ordered Cs0.5Li0.5Cl (C2/c, no. 15) | ML-r²SCAN and r²SCAN+rVV10 | static dielectric constant: 5.95
GaAsO2S2 (Cm, no. 8) | ML-r²SCAN and r²SCAN+rVV10 | static dielectric constant: 7.1
K2V4O11 (P63/m, no. 176) | ML-r2SCAN meta-GGA | static dielectric constant: 18.8
CuPN2 (I-4m2, no. 119) | ML-r2SCAN meta-GGA | static dielectric constant: 10.2